Machine-learning estimates, not calculations

Calculations on the W5Si3 (100)/InTe (100) interface with ML-estimated r²SCAN+rVV10 yield a work of separation of 1.72 J/m².
Calculations on the GdSb (100)/Ba2ZrS4 (001) interface with ML-estimated r²SCAN+rVV10 (remark: this method failed a lab check: work of separation) yield a work of separation of 0.91 J/m².
With ML-estimated r²SCAN+rVV10, we obtain for a TiN (001)/V-terminated A15-structured V3Si (111) stack (remark: this method has passed no lab check, and failed one on pairs that react) a work of separation of 2.99 J/m².
With ML-estimated r²SCAN+rVV10, we obtain for the NiAl (110)/La10Si8O3 (10-10) interface a work of separation of 2.12 J/m².
With ML-estimated r²SCAN+rVV10, we obtain for P21/m Ta2Se3(10-1) on F-43m LiZnP(110) (remark: this method failed a lab check: work of separation) a work of separation of 0.42 J/m².
Calculations on the Tl (0001)/Mo2C (010) interface with ML-estimated r²SCAN+rVV10 yield a work of separation of 2.07 J/m².
With ML-estimated r²SCAN+rVV10, we obtain for the ScSi (010)/Pt3Ge2 (001) interface a work of separation of 2.52 J/m².
Calculations on a Zn (0001)/TiO2 (001) (brookite type) stack with ML-estimated r²SCAN+rVV10 (remark: this method failed a lab check: a work of adhesion's change between two substrates) yield a work of separation of 0.68 J/m².
Calculations on the BiOCl (001)/CaGa2As2 (10-14) interface with ML-estimated r²SCAN+rVV10 yield a work of separation of 0.46 J/m².
With ML-estimated r²SCAN+rVV10, we obtain for a Ce (111)/Ti-terminated 211 MAX-structured Ti2AlN (0001) stack (remark: this method has passed no lab check, and failed one on pairs that react) a work of separation of 3.06 J/m².
Calculations on the ZrMo2 (111)/Cu3Ge (100) interface with ML-estimated r²SCAN+rVV10 yield a work of separation of 3.79 J/m².
Calculations on Pm-3m TmAu(100) on Pm-3m PdCu3(100) with ML-estimated r²SCAN+rVV10 yield a work of separation of 3.48 J/m².
With ML-estimated r²SCAN+rVV10, we obtain for Pnma HfSi(110) on P63/mmc Be(10-11) a work of separation of 2.58 J/m².
Calculations on P4/mmm NbIr(101) on P21/c MoO2(010) with ML-estimated r²SCAN+rVV10 yield a work of separation of 2.77 J/m².
Calculations on the Ti2GaN (10-10)/ZnF2 (110) interface with ML-estimated r²SCAN+rVV10 (remark: this method failed a lab check: work of separation) yield a work of separation of 1.29 J/m².
Calculations on Bi(0001) on MoN(10−10) (δ-MoN structure) with ML-estimated r²SCAN+rVV10 (remark: this method has passed no lab check, and failed one on pairs that react) yield a work of separation of 0.75 J/m².